ML estimates for materials that may not exist (not simulated directly).

amorphous HfO2–MgPb interface; ML-r²SCAN (remark: a learned potential made the glass); unrelaxed W_sep 1.5 J/m2
hexagonal NiAs(10-10) deposited on cubic Mg3P2(110); ML-r2SCAN+rVV10 with HSE06 band edges (remark: this method failed a lab check); n-SBH 0.6 eV